Surrogate-model predictions

| Formula | Theory | Remark | Result |
|---|---|---|---|
| P6₃/mmc TaS₂ (0001)/Pm3̄m CuAu₃ (100) junction | ML-estimated r2SCAN+rVV10 | - | separation work 1.5 J/m² |
| Fd3̄m MgCu₂ (100)/Pm3̄m CsPbBr₃ (110) junction | ML-estimated r2SCAN+rVV10 | this method failed a lab check: work of separation | separation work 0.73 J/m² |
| P3̄m1 CaMg₂Bi₂ (0001)/R3̄m RbSmS₂ (0001) junction | ML-estimated r2SCAN+rVV10 | - | separation work 0.22 J/m² |
| TiSi-ended Ti₅Si₃ (101̄1)–Sb (0001) interface | ML-estimated r2SCAN+rVV10 | this method has passed no lab check, and failed one on pairs that react | ideal work of separation (W_sep) 1.55 J/m² |
| Fd3̄m LuRh₂ (100)/Pm3̄m NdZn (100) junction | ML-estimated r2SCAN+rVV10 | - | separation work 3.68 J/m² |
| I4₁/a CaZnF₄ (001)/I222 Ag₂BaSnSe₄ (001) junction | ML-estimated r2SCAN+rVV10 | - | separation work 0.5 J/m² |
| Pnma Nb₂C (201)/Pnnm NiSb₂ (010) junction | ML-estimated r2SCAN+rVV10 | - | separation work 2.53 J/m² |
| P4₂/nmc HfO₂ (100)/Fm3̄m CaO (100) junction | ML-estimated r2SCAN+rVV10 | - | separation work 1.92 J/m² |
| F4̄3m LiZnP (110)/Fm3̄m CeO₂ (110) junction | ML-estimated r2SCAN+rVV10 | - | separation work 1.84 J/m² |
| R-3m RbLuO2(10-14) on F-43m BeSe(110) | ML-estimated r2SCAN+rVV10 | - | separation work 0.45 J/m² |
| Pm3̄m TaIr₃ (100)/I4/mcm CoSn₂ (110) junction | ML-estimated r2SCAN+rVV10 | - | separation work 3.37 J/m² |
| TiO2-ended SrTiO₃ (001)–Al₃Sc (111) interface | ML-estimated r2SCAN+rVV10 | this method failed a lab check: a work of adhesion's change between two substrates | ideal work of separation (W_sep) 1.49 J/m² |
| Fm3̄m YH₂ (110)/Cmce Bi₂TeO₆ (010) junction | ML-estimated r2SCAN+rVV10 | this method failed a lab check: work of separation | separation work 3.47 J/m² |
| Fm3̄m La (100)/Fm3̄m BaTe (100) junction | ML-estimated r2SCAN+rVV10 | this method failed a lab check: work of separation | separation work 0.8 J/m² |
| P6/mmm ThNi₂ (0001)/P6₃/mmc ScTe (101̄3) junction | ML-estimated r2SCAN+rVV10 | - | separation work 2.88 J/m² |
| Cmce Ga (100)/P6/mmm AlB₂ (0001) junction | ML-estimated r2SCAN+rVV10 | - | separation work 1.58 J/m² |